Estimated by a model fitted to DFT

1. PdTe(10-10) [P6<sub>3</sub>/mmc]/NiAl(110) [Pm-3m] stack: surrogate r2SCAN+rVV10 work of separation 1.76 J/m²
2. ScPt(110) [Pm-3m]/Sr(10-10) [P6<sub>3</sub>/mmc] stack: surrogate r2SCAN+rVV10 work of separation 1.44 J/m²
3. TiN(001) on NaCl(110) (rock salt structure): surrogate r2SCAN+rVV10 (remark: this method failed a lab check: a work of adhesion's change between two substrates) work of separation 0.43 J/m²
4. P6/mmm FeSn(0001) on Fm-3m CaF2(111): surrogate r2SCAN+rVV10 (remark: this method failed a lab check: work of separation) work of separation 0.26 J/m²
5. Cu<sub>6</sub>Sn<sub>5</sub>(001) [C2/c]/Pm(0001) [P6<sub>3</sub>/mmc] stack: surrogate r2SCAN+rVV10 work of separation 2.67 J/m²
6. Bi<sub>2</sub>O<sub>3</sub>(10-1) [P2<sub>1</sub>/c]/Sr<sub>2</sub>ZnN<sub>2</sub>(001) [I4/mmm] stack: surrogate r2SCAN+rVV10 work of separation 0.79 J/m²
7. P63/mcm Zr5Ge3(10-10) on Fm-3m Ir(100): surrogate r2SCAN+rVV10 work of separation 5.65 J/m²
8. Ti<sub>3</sub>Ge(101) [I-4]/FeP<sub>2</sub>(001) [Pnnm] stack: surrogate r2SCAN+rVV10 (remark: this method failed a lab check: work of separation) work of separation 4.42 J/m²
9. Mo<sub>3</sub>B<sub>2</sub>(100) [P4/mbm]/Nb<sub>3</sub>Si<sub>2</sub>(111) [P4/mbm] stack: surrogate r2SCAN+rVV10 work of separation 4.49 J/m²
10. NiSi(111) [Pnma]/V<sub>3</sub>B<sub>4</sub>(001) [Immm] stack: surrogate r2SCAN+rVV10 work of separation 4.55 J/m²
11. NbPd<sub>3</sub>(001) [I4/mmm]/TaN(10-10) [P-6m2] stack: surrogate r2SCAN+rVV10 work of separation 3.25 J/m²
12. Al(001) in contact with CoSi(110): surrogate r2SCAN+rVV10 (remark: this method has passed no lab check, and failed one on pairs that react) work of separation 2.43 J/m²
13. Ta<sub>3</sub>AlC<sub>2</sub>(0001) [P6<sub>3</sub>/mmc]/Sm<sub>2</sub>O<sub>2</sub>Te(103) [I4/mmm] stack: surrogate r2SCAN+rVV10 (remark: this method failed a lab check: work of separation) work of separation 2.22 J/m²
14. PdCoO<sub>2</sub>(01-12) [R-3m]/BaZnOS(010) [Cmcm] stack: surrogate r2SCAN+rVV10 (remark: this method failed a lab check: work of separation) work of separation 1.31 J/m²
15. TiC(100) [Fm-3m]/TmNiSb(110) [F-43m] stack: surrogate r2SCAN+rVV10 (remark: this method failed a lab check: work of separation) work of separation 1.99 J/m²
16. Na<sub>2</sub>PtO<sub>2</sub>(011) [Immm]/GeO<sub>2</sub>(110) [P4<sub>2</sub>/mnm] stack: surrogate r2SCAN+rVV10 work of separation 0.95 J/m²
17. Ca<sub>2</sub>Pt<sub>3</sub>O<sub>8</sub>(0001) [R-3m]/CaMg<sub>2</sub>N<sub>2</sub>(0001) [P-3m1] stack: surrogate r2SCAN+rVV10 work of separation 1.4 J/m²
18. Im-3m Nb(110) on Fd-3m HfW2(110): surrogate r2SCAN+rVV10 work of separation 4.75 J/m²
19. PdCoO<sub>2</sub>(0001) [R-3m]/V<sub>3</sub>B<sub>2</sub>(100) [P4/mbm] stack: surrogate r2SCAN+rVV10 work of separation 5.56 J/m²
20. Fd-3m YPt2(110) on I4/mmm VNi3(001): surrogate r2SCAN+rVV10 work of separation 4.07 J/m²
21. RuAl(110) in contact with B-terminated W<sub>2</sub>B(001): surrogate r2SCAN+rVV10 (remark: this method has passed no lab check, and failed one on pairs that react) work of separation 4.36 J/m²
22. Pt<sub>2</sub>Si<sub>3</sub>(0001) [P6<sub>3</sub>/mmc]/Ag<sub>2</sub>SiS<sub>3</sub>(10-1) [P2<sub>1</sub>/c] stack: surrogate r2SCAN+rVV10 (remark: this method failed a lab check: work of separation) work of separation 0.97 J/m²
23. B<sub>13</sub>C<sub>2</sub>(0001) [R-3m]/ZnTiO<sub>3</sub>(0001) [R-3] stack: surrogate r2SCAN+rVV10 (remark: this method failed a lab check: work of separation) work of separation 2.76 J/m²
24. P6/mmm YCu5(0001) on Im-3m Na(111): surrogate r2SCAN+rVV10 work of separation 1.36 J/m²
25. cubic MgS(100)/tetragonal K2PtCl4(001): surrogate r2SCAN+rVV10 work of separation 0.13 J/m²
26. TaSe<sub>3</sub>(001) [P2<sub>1</sub>/m]/NbRh<sub>3</sub>(111) [Pm-3m] stack: surrogate r2SCAN+rVV10 work of separation 2.19 J/m²
27. MoO<sub>2</sub>(100) [P4<sub>2</sub>/mnm]/Fe<sub>3</sub>Al<sub>2</sub>Si<sub>4</sub>(010) [Cmcm] stack: surrogate r2SCAN+rVV10 work of separation 2.15 J/m²
28. NbIr<sub>3</sub>(100) [Pm-3m]/SrGa<sub>4</sub>(112) [I4/mmm] stack: surrogate r2SCAN+rVV10 work of separation 3.98 J/m²
29. ZnO(11-20) [P6<sub>3</sub>mc]/ZnAl<sub>2</sub>Se<sub>4</sub>(100) [I-4] stack: surrogate r2SCAN+rVV10 work of separation 0.45 J/m²
30. Ca<sub>2</sub>Ta<sub>2</sub>O<sub>7</sub>(100) [Fd-3m]/BaTiF<sub>6</sub>(10-10) [R-3m] stack: surrogate r2SCAN+rVV10 work of separation 0.77 J/m²
31. Nd(0001) [P6<sub>3</sub>/mmc]/ZrTe(11-20) [P-6m2] stack: surrogate r2SCAN+rVV10 work of separation 2.11 J/m²
32. MgAu(100) [Pm-3m]/Ag<sub>3</sub>Sn(001) [Pmmn] stack: surrogate r2SCAN+rVV10 work of separation 1.81 J/m²